Surrogate-model predictions

La(111) bonded to Nb2O5(110) by ML-estimated r2SCAN+rVV10 (remark: this method failed a lab check: a work of adhesion's change between two substrates) => work of separation 2.88 J/m²